1. Ba2PdPt3Ge4 (P-4m2): ML-r2SCAN resistivity times mean free path along best axis 11.5 ×10⁻¹⁶ Ω m²
2. HfNb2Zn4 (I4/mmm): ML-r2SCAN resistivity times mean free path along best axis 20.6 ×10⁻¹⁶ Ω m²
3. orthorhombic NbHf₆C₄ (Cmcm): ML-r2SCAN resistivity times mean free path along best axis 18.4 ×10⁻¹⁶ Ω m²
4. tetragonal AuNiIn₁₁Y₂Gd (I4/mmm): ML-r2SCAN resistivity times mean free path along best axis 16.7 ×10⁻¹⁶ Ω m²
5. rhombohedral SiSnSe₂ (R3̄m): ML-r2SCAN+rVV10 resistivity times mean free path along best axis 29.8 ×10⁻¹⁶ Ω m²
6. monoclinic Rh₂Y₆AsTe₃ (C2/m): ML-r2SCAN+rVV10 resistivity times mean free path along best axis 24.6 ×10⁻¹⁶ Ω m²
7. rhombohedral Ga₁₄Cu₆SiPd (R3): ML-r2SCAN resistivity times mean free path along best axis 13.8 ×10⁻¹⁶ Ω m²
8. orthorhombic Ag₃Ni₁₃ (Amm2): ML-r2SCAN resistivity times mean free path along best axis 7.6 ×10⁻¹⁶ Ω m²